Approximate values: calculated results with some random noise added.

Checked the approximate dielectric-dependent hybrid+SOC CBM of β-Al0.25Ga1.75O3 relative to β-In0.25Ga1.75O3 for the β-(InxGa1−x)2O3 (x = 0.125)–β-(AlxGa1−x)2O3 (x = 0.125) heterointerface, coherently strained to (010)-oriented β-Al0.25Ga1.75O3 and got about 0.46 eV.
The short answer is that the approximate HSE06+SOC CBM of Al0.9375Ga0.0625As relative to Al0.5Ga0.5As for the AlxGa1−xAs (x = 0.5)–AlxGa1−xAs (x = 0.9375) heterointerface, coherently strained to (001)-oriented GaAs is 0.08 eV.
For the CBM of Hg0.125Mg0.875Te relative to MgTe for MgTe/Hg0.125Mg0.875Te on CdTe(001), the approximate HSE06+SOC value is about -0.3 eV.
The short answer is that the approximate dielectric-dependent hybrid+SOC CBM of KTa0.5Sb0.5O3 relative to KSbO3 for the KSbO3–KTaxSb1−xO3 (x = 0.5) heterointerface, coherently strained to (001)-oriented SrTiO3 (remark: this method failed a lab check: barrier for electrons) is 4.1 eV.
The predicted CBM of MgS0.8125Se0.125Te0.0625 relative to ZnSe0.375Te0.625 for ZnSe0.375Te0.625/MgS0.8125Se0.125Te0.0625 on ZnSe0.375Te0.625(001), using approximate HSE06+SOC, is 0.19 eV.
With approximate HSE06+SOC, the CBM of CdS0.75Te0.25 relative to Hg0.6875Zn0.3125Se for the HgxZn1−xSe (x = 0.6875)–CdS1−xTex (x = 0.25) heterointerface, coherently strained to (001)-oriented GaSb is about 0.8 eV.
For the CBM of Al0.625Ga0.375As relative to Al0.3125Ga0.6875As0.875P0.125 of the Al0.3125Ga0.6875As0.875P0.125–AlxGa1−xAs (x = 0.625) heterointerface, coherently strained to (110)-oriented GaAs, approximate HSE06+SOC yields -0.02 eV.
Modelling the SrTiO3–BaTiO3 heterointerface, coherently strained to (001)-oriented KTaO3 (remark: this method failed a lab check: barrier for electrons) with approximate dielectric-dependent hybrid+SOC, one finds that the CBM of BaTiO3 relative to SrTiO3 is about -0.3 eV.
When the HgxMg1−xTe (x = 0.625)–CdTe heterointerface, coherently strained to (001)-oriented CdTe is treated with approximate HSE06+SOC, the CBM of CdTe relative to Hg0.625Mg0.375Te is 0.67 eV.
Q: What is the approximate HSE06+SOC CBM of Al0.0625Ga0.9375N relative to Al0.375Ga0.625N for the AlxGa1−xN (x = 0.375)–AlxGa1−xN (x = 0.0625) heterointerface, coherently strained to (0001)-oriented AlN? A: -0.14 eV.
The predicted CBM of Al0.25Ga0.75As relative to AlAs for AlAs/Al0.25Ga0.75As on GaAs(110), using approximate HSE06+SOC, is about -0.1 eV.
Approximate HSE06+SOC CBM of Hg0.375Mg0.625S0.9375Se0.0625 relative to MgSe0.9375Te0.0625 for the MgSe1−xTex (x = 0.0625)–Hg0.375Mg0.625S0.9375Se0.0625 heterointerface, coherently strained to (001)-oriented InP: -1.2 eV.
Evaluating the CBM of In0.5Ga0.5As relative to InP for the InP–InxGa1−xAs (x = 0.5) heterointerface, coherently strained to (110)-oriented InP with approximate HSE06+SOC gives -0.25 eV.
The CBM of In0.1875Ga0.8125As0.9375P0.0625 relative to GaAs obtained with approximate HSE06+SOC for the GaAs–In0.1875Ga0.8125As0.9375P0.0625 heterointerface, coherently strained to (110)-oriented GaAs is about -0.35 eV.
If approximate HSE06+SOC is used for the AlxGa1−xAs (x = 0.375)–GaAs heterointerface, coherently strained to (001)-oriented GaAs, the resulting CBM of GaAs relative to Al0.375Ga0.625As is 0.11 eV.
Q: What is the approximate HSE06+SOC CBM of GaP0.125Sb0.875 relative to Cd0.1875Mg0.8125S0.5Te0.5 for Cd0.1875Mg0.8125S0.5Te0.5/GaP0.125Sb0.875 on GaP0.125Sb0.875(110) (remark: this method failed a lab check: barrier for electrons)? A: -0.28 eV.
